Estimated by a model fitted to DFT

The P–Na complex (P_B–Na_i) in h-boron nitride was studied in estimated hybrid DFT (HSE06) (remark: shallow levels aren't counted), where its trap depth E_c − E_t (0/-) equals 1.72 eV.

The Li–Mg complex (Li_Si–Mg_Si) in low quartz (silicon dioxide) was studied in surrogate hybrid DFT (HSE06), where its E_b (Li_Si× + Mg_Si′ → (Li_Si–Mg_Si)′, > 0 is attractive) equals 3.39 eV.

The As–Y complex (As_N–Y_Ga) in wurtzite gallium(III) nitride was studied in estimated hybrid DFT (HSE06) (remark: shallow levels aren't counted), where its trap level E_t − E_v (2+/+) equals 0.12 eV.

Within estimated DFT (r2SCAN), Be migration by the vacancy mechanism in HfO2 [P21/c] (monoclinic, on Hf's site, paired with a vacancy of Hf, charge -6) is found to have a migration barrier of 1.82 eV.

Within surrogate hybrid DFT (HSE06), interstitial Be next to interstitial Li in monoclinic ZrO2 [P21/c] is found to have an E_b (Be_i•• + Li_i• → (Be_i–Li_i)•••, > 0 is attractive) of -0.17 eV.

Se migration by the interstitial mechanism in CdTe [F-43m] (zinc-blende, charge +2) was studied in ML-DFT (r2SCAN), where its migration barrier equals 0.68 eV.

Within estimated hybrid DFT (HSE06), the Nb–Zn complex (Nb_Ga–Zn_Ga) in monoclinic gallium(III) oxide (remark: shallow levels aren't counted) is found to have a trap level E_t − E_v (+/0) of 3.27 eV.

The Co–Ni complex (Co_C–Ni_i) in 3C-silicon carbide was studied in ML-predicted hybrid DFT (HSE06), where its E_b (neutral pair from neutral constituents, > 0 is attractive) equals 0.96 eV.

Within ML-predicted hybrid DFT (HSE06), the I–Sr complex (I_N–Sr_Al) in w-aluminum nitride is found to have an E_b (I_N•• + Sr_Al• → (I_N–Sr_Al)•••, > 0 is attractive) of 0.31 eV.

Al on Si's site next to B on Ge's site in zinc-blende SiGe [F-43m] (an ordered alloy) was studied in ML-predicted hybrid DFT (HSE06), where its E_b (Fermi level at the valence band maximum, > 0 is attractive) equals -0.31 eV.

Within ML-predicted hybrid DFT (HSE06), the Mn–Cl complex (Mn_Sn–Cl_i) in rutile stannic oxide (remark: shallow levels aren't counted) is found to have a trap level E_t − E_v (+/0) of 1.78 eV.

Cu on Zr's site next to Ga on O's site in HfZrO4 [Pc] (an ordered alloy) was studied in ML-estimated hybrid DFT (HSE06), where its E_b (Cu_Zr′′ + Ga_O• → (Cu_Zr–Ga_O)′, > 0 is attractive) equals 2.76 eV.

Within surrogate hybrid DFT (HSE06), the Mo–Cl complex (Mo_In–Cl_i) in cubic indium(III) oxide (remark: shallow levels aren't counted) is found to have a trap level E_t − E_v (3+/2+) of 1.77 eV.

The Fe–Re complex (Fe_Zn–Re_Ga) in IGZO [P2/m] (ordered alloy) was studied in ML-estimated hybrid DFT (HSE06) (remark: shallow levels aren't counted), where its trap level E_t − E_v (3+/2+) equals 1.74 eV.

The Be–F complex (Be_i–F_i) in rutile titania [P42/mnm] was studied in ML-estimated hybrid DFT (HSE06), where its E_b (Be_i•• + F_i• → (Be_i–F_i)•••, > 0 is attractive) equals 0.17 eV.

The Sn–vacancy complex (Sn_Ga–V_In) in CuAu-type InGaAs2 (ordered alloy) was studied in ML-estimated hybrid DFT (HSE06) (remark: shallow levels aren't counted), where its trap level E_t − E_v (-/2-) equals 0.52 eV.

A substitutional Ca impurity at the La site complexed with a vanadium interstitial in rhombohedral LAO was studied in ML-estimated hybrid DFT (HSE06), where its E_b (Ca_La′ + vanadium_i••• → (Ca_La–vanadium_i)••, > 0 is attractive) equals 0.97 eV.

Within ML-estimated hybrid DFT (HSE06), the C–Na complex (C_O–Na_La) in hexagonal lanthana is found to have an E_b (C_O•••••• + Na_La′′ → (C_O–Na_La)••••, > 0 is attractive) of 2.9 eV.

Within ML-predicted hybrid DFT (HSE06), Si migration by the vacancy mechanism in CaF2 [Fm-3m] (fluorite-type, on F's site, paired with a vacancy of F, charge 0) is found to have a migration barrier of 2.04 eV.

The Fe–vacancy complex (Fe_Al–V_O) in sapphire (aluminum oxide) was studied in ML-estimated hybrid DFT (HSE06), where its E_b (Fe_Al′ + V_O× → (Fe_Al–V_O)′, > 0 is attractive) equals 1.17 eV.

Hf diffusing interstitially in zinc telluride [F-43m] (zinc-blende, doubly positive) was studied in ML-hybrid DFT (HSE06), where its migration barrier equals 1.53 eV.

Within ML-estimated hybrid DFT (HSE06), the In–Se complex (In_Ga–Se_P) in zinc-blende gallium(III) phosphide [F-43m] is found to have an E_b (Fermi level at the conduction band minimum, > 0 is attractive) of 0.03 eV.

The Cu–Ga complex (Cu_Ti–Ga_Ti) in tetragonal STO was studied in ML-hybrid DFT (HSE06), where its E_b (neutral pair from neutral constituents, > 0 is attractive) equals 0.47 eV.

Pd diffusing interstitially in yttrium aluminum garnet [Ia-3d] (garnet, net charge 0) was studied in surrogate hybrid DFT (HSE06), where its migration barrier equals 0.55 eV.